compound & theory & remark & result \\
\hline
strontium titanate/Na$_{0.5}$Ag$_{0.5}$SbO$_{3}$, pseudomorphic on Na$_{0.5}$Ag$_{0.5}$SbO$_{3}$(001) & an ML model of a dielectric-dependent hybrid+SOC & this method failed a lab check & conduction band discontinuity ΔE$_{c}$ (positive if higher in Na$_{0.5}$Ag$_{0.5}$SbO$_{3}$) -1.63 eV \\
β-Al$_{0.25}$In$_{0.25}$Ga$_{1.5}$O$_{3}$/β-Al$_{0.5}$Ga$_{1.5}$O$_{3}$, pseudomorphic on β-Al$_{0.75}$In$_{0.5}$Ga$_{0.75}$O$_{3}$($\bar{2}$01) & an ML model of a dielectric-dependent hybrid+SOC & this method failed a lab check & conduction band discontinuity ΔE$_{c}$ (positive if higher in β-Al$_{0.5}$Ga$_{1.5}$O$_{3}$) 0.15 eV \\
BaTi$_{0.5}$Ge$_{0.5}$O$_{3}$/LaAl$_{0.75}$Lu$_{0.25}$O$_{3}$, pseudomorphic on KTaO$_{3}$(001) & an ML model of a dielectric-dependent hybrid+SOC & this method failed a lab check & conduction band discontinuity ΔE$_{c}$ (positive if higher in LaAl$_{0.75}$Lu$_{0.25}$O$_{3}$) 1.89 eV \\
β-AlGaO$_{3}$/β-Ga$_{2}$O$_{3}$, pseudomorphic on β-AlGaO$_{3}$($\bar{2}$01) & an ML model of a dielectric-dependent hybrid+SOC & this method failed a lab check & conduction band discontinuity ΔE$_{c}$ (positive if higher in β-Ga$_{2}$O$_{3}$) -0.89 eV \\
strontium hafnate/strontium stannate, pseudomorphic on YInO$_{3}$(001) & an ML model of a dielectric-dependent hybrid+SOC & this method failed a lab check & conduction band discontinuity ΔE$_{c}$ (positive if higher in SrSnO$_{3}$) -2.19 eV \\
β-Al0.75Ga1.25O3/β-Al1.25In0.5Ga0.25O3 on β-Ga2O3(−201) & an ML model of a dielectric-dependent hybrid+SOC & this method failed a lab check & conduction band discontinuity ΔE$_{c}$ (positive if higher in β-Al$_{1.25}$In$_{0.5}$Ga$_{0.25}$O$_{3}$) 0.05 eV \\
β-Al$_{0.75}$Ga$_{1.25}$O$_{3}$/β-Al$_{1.5}$Ga$_{0.5}$O$_{3}$, pseudomorphic on β-Ga$_{2}$O$_{3}$($\bar{2}$01) & an ML model of a dielectric-dependent hybrid+SOC & this method failed a lab check & conduction band discontinuity ΔE$_{c}$ (positive if higher in β-Al$_{1.5}$Ga$_{0.5}$O$_{3}$) 0.63 eV \\
Sr$_{0.5}$Ca$_{0.5}$TiO$_{3}$/Sr$_{0.5}$Pb$_{0.5}$TiO$_{3}$, pseudomorphic on Ba$_{0.5}$Ca$_{0.5}$Hf$_{0.5}$Ti$_{0.5}$O$_{3}$(001) & an ML model of a dielectric-dependent hybrid+SOC & this method failed a lab check & conduction band discontinuity ΔE$_{c}$ (positive if higher in Sr$_{0.5}$Pb$_{0.5}$TiO$_{3}$) -0.10 eV \\
Sr$_{0.5}$Pb$_{0.5}$Zr$_{0.75}$Ti$_{0.25}$O$_{3}$/barium titanate, pseudomorphic on LSAT(001) & an ML model of a dielectric-dependent hybrid+SOC & this method failed a lab check & conduction band discontinuity ΔE$_{c}$ (positive if higher in BaTiO$_{3}$) -0.94 eV \\
β-In0.25Ga1.75O3/β-Al1.25Ga0.75O3 on β-Al1.25In0.5Ga0.25O3(−201) & an ML model of a dielectric-dependent hybrid+SOC & this method failed a lab check & conduction band discontinuity ΔE$_{c}$ (positive if higher in β-Al$_{1.25}$Ga$_{0.75}$O$_{3}$) 1.01 eV \\
PbHf$_{0.75}$Ti$_{0.25}$O$_{3}$/LaSc$_{0.75}$Y$_{0.25}$O$_{3}$, pseudomorphic on Sr$_{0.5}$Ca$_{0.5}$Zr$_{0.75}$Ti$_{0.25}$O$_{3}$(001) & an ML model of a dielectric-dependent hybrid+SOC & this method failed a lab check & conduction band discontinuity ΔE$_{c}$ (positive if higher in LaSc$_{0.75}$Y$_{0.25}$O$_{3}$) 2.44 eV \\
β-Ga2O3/β-Al1.5Ga0.5O3 on β-Al1.5Ga0.5O3(−201) & an ML model of a dielectric-dependent hybrid+SOC & this method failed a lab check & conduction band discontinuity ΔE$_{c}$ (positive if higher in β-Al$_{1.5}$Ga$_{0.5}$O$_{3}$) 1.34 eV \\
K$_{0.5}$Na$_{0.5}$Nb$_{0.5}$Sb$_{0.5}$O$_{3}$/KTa$_{0.25}$Nb$_{0.75}$O$_{3}$, pseudomorphic on BaSnO$_{3}$(001) & an ML model of a dielectric-dependent hybrid+SOC & this method failed a lab check & conduction band discontinuity ΔE$_{c}$ (positive if higher in KTa$_{0.25}$Nb$_{0.75}$O$_{3}$) -0.81 eV \\
Sr$_{0.5}$Pb$_{0.5}$HfO$_{3}$/strontium hafnate, pseudomorphic on SrHfO$_{3}$(001) & an ML model of a dielectric-dependent hybrid+SOC & this method failed a lab check & conduction band discontinuity ΔE$_{c}$ (positive if higher in SrHfO$_{3}$) 0.95 eV \\
BaTi$_{0.5}$Ge$_{0.5}$O$_{3}$/lanthanum aluminate, pseudomorphic on SrSn$_{0.25}$Ti$_{0.75}$O$_{3}$(001) & an ML model of a dielectric-dependent hybrid+SOC & this method failed a lab check & conduction band discontinuity ΔE$_{c}$ (positive if higher in LaAlO$_{3}$) 0.96 eV \\
KTa$_{0.25}$Nb$_{0.75}$O$_{3}$/strontium hafnate, pseudomorphic on BaHf$_{0.5}$Ge$_{0.5}$O$_{3}$(001) & an ML model of a dielectric-dependent hybrid+SOC & this method failed a lab check & conduction band discontinuity ΔE$_{c}$ (positive if higher in SrHfO$_{3}$) 2.92 eV \\
AgTaO3/K0.5Na0.5Ta0.5Nb0.5O3 on LaScO3(001) & an ML model of a dielectric-dependent hybrid+SOC & this method failed a lab check & conduction band discontinuity ΔE$_{c}$ (positive if higher in K$_{0.5}$Na$_{0.5}$Ta$_{0.5}$Nb$_{0.5}$O$_{3}$) -0.39 eV \\
β-Al1.5In0.5O3/β-Al0.75Ga1.25O3 on β-Al1.25In0.5Ga0.25O3(−201) & an ML model of a dielectric-dependent hybrid+SOC & this method failed a lab check & conduction band discontinuity ΔE$_{c}$ (positive if higher in β-Al$_{0.75}$Ga$_{1.25}$O$_{3}$) -0.47 eV \\
NaTa$_{0.25}$Sb$_{0.75}$O$_{3}$/PbTi$_{0.25}$Ge$_{0.75}$O$_{3}$, pseudomorphic on PbTiO$_{3}$(001) & an ML model of a dielectric-dependent hybrid+SOC & this method failed a lab check & conduction band discontinuity ΔE$_{c}$ (positive if higher in PbTi$_{0.25}$Ge$_{0.75}$O$_{3}$) 0.08 eV \\
β-Al$_{0.5}$Ga$_{1.5}$O$_{3}$/β-Al$_{0.75}$In$_{0.25}$GaO$_{3}$, pseudomorphic on β-AlIn$_{0.25}$Ga$_{0.75}$O$_{3}$($\bar{2}$01) & an ML model of a dielectric-dependent hybrid+SOC & this method failed a lab check & conduction band discontinuity ΔE$_{c}$ (positive if higher in β-Al$_{0.75}$In$_{0.25}$GaO$_{3}$) 0.19 eV \\
silver niobate/potassium niobate, pseudomorphic on KTa$_{0.75}$Nb$_{0.25}$O$_{3}$(001) & an ML model of a dielectric-dependent hybrid+SOC & this method failed a lab check & conduction band discontinuity ΔE$_{c}$ (positive if higher in KNbO$_{3}$) 0.00 eV \\
β-Al$_{0.75}$Ga$_{1.25}$O$_{3}$/β-Al$_{1.25}$Ga$_{0.75}$O$_{3}$, pseudomorphic on β-Al$_{0.75}$In$_{0.5}$Ga$_{0.75}$O$_{3}$(001) & an ML model of a dielectric-dependent hybrid+SOC & this method failed a lab check & conduction band discontinuity ΔE$_{c}$ (positive if higher in β-Al$_{1.25}$Ga$_{0.75}$O$_{3}$) 0.45 eV \\
KTa$_{0.75}$Sb$_{0.25}$O$_{3}$/La$_{0.5}$Y$_{0.5}$Al$_{0.5}$Lu$_{0.5}$O$_{3}$, pseudomorphic on LaAl$_{0.75}$Lu$_{0.25}$O$_{3}$(001) & an ML model of a dielectric-dependent hybrid+SOC & this method failed a lab check & conduction band discontinuity ΔE$_{c}$ (positive if higher in La$_{0.5}$Y$_{0.5}$Al$_{0.5}$Lu$_{0.5}$O$_{3}$) 3.15 eV \\
β-Ga$_{2}$O$_{3}$/β-Al$_{1.5}$In$_{0.5}$O$_{3}$, pseudomorphic on β-Al$_{1.25}$Ga$_{0.75}$O$_{3}$(010) & an ML model of a dielectric-dependent hybrid+SOC & this method failed a lab check & conduction band discontinuity ΔE$_{c}$ (positive if higher in β-Al$_{1.5}$In$_{0.5}$O$_{3}$) 0.77 eV \\
K0.5Na0.5NbO3/Ba0.5Pb0.5SnO3 on KSbO3(001) & an ML model of a dielectric-dependent hybrid+SOC & this method failed a lab check & conduction band discontinuity ΔE$_{c}$ (positive if higher in Ba$_{0.5}$Pb$_{0.5}$SnO$_{3}$) 0.30 eV \\
bismuth scandate/strontium stannate, pseudomorphic on HoYO$_{3}$(001) & an ML model of a dielectric-dependent hybrid+SOC & this method failed a lab check & conduction band discontinuity ΔE$_{c}$ (positive if higher in SrSnO$_{3}$) -0.57 eV \\
BaTiO3/LaGaO3 on BiAl0.25Sc0.75O3(001) & an ML model of a dielectric-dependent hybrid+SOC & this method failed a lab check & conduction band discontinuity ΔE$_{c}$ (positive if higher in LaGaO$_{3}$) 2.09 eV \\
sodium antimonate/BiAl0.25Sc0.75O3 interface, pseudomorphic on KTaO3(001) & an ML model of a dielectric-dependent hybrid+SOC & this method failed a lab check & conduction band discontinuity ΔE$_{c}$ (positive if higher in BiAl$_{0.25}$Sc$_{0.75}$O$_{3}$) 1.98 eV \\
PbZr$_{0.75}$Ge$_{0.25}$O$_{3}$/LaInS$_{3}$, pseudomorphic on PrScO$_{3}$(001) & an ML model of a dielectric-dependent hybrid+SOC & this method failed a lab check & conduction band discontinuity ΔE$_{c}$ (positive if higher in LaInS$_{3}$) 0.25 eV \\
β-Al$_{0.5}$In$_{0.5}$GaO$_{3}$/β-Al$_{0.5}$In$_{0.25}$Ga$_{1.25}$O$_{3}$, pseudomorphic on β-Ga$_{2}$O$_{3}$($\bar{2}$01) & an ML model of a dielectric-dependent hybrid+SOC & this method failed a lab check & conduction band discontinuity ΔE$_{c}$ (positive if higher in β-Al$_{0.5}$In$_{0.25}$Ga$_{1.25}$O$_{3}$) 0.17 eV \\
NaSbO3/CaSnO3 on LSAT(001) & an ML model of a dielectric-dependent hybrid+SOC & this method failed a lab check & conduction band discontinuity ΔE$_{c}$ (positive if higher in CaSnO$_{3}$) 1.81 eV \\
PbZr$_{0.5}$Ti$_{0.5}$O$_{3}$/PbZr$_{0.25}$Ge$_{0.75}$O$_{3}$, pseudomorphic on LaAl$_{0.5}$Ga$_{0.5}$O$_{3}$(001) & an ML model of a dielectric-dependent hybrid+SOC & this method failed a lab check & conduction band discontinuity ΔE$_{c}$ (positive if higher in PbZr$_{0.25}$Ge$_{0.75}$O$_{3}$) -0.04 eV \\